Approximate values from a learned model:

ML-DFT-r2SCAN run on Er2Sn4Zr3(10-11) slab in No. 193 finished: work function φ = 3.72 eV
ML-DFT-r2SCAN run on BiCrIr2Mg4Pd7(21-30) slab in No. 157 finished: work function φ = 4.29 eV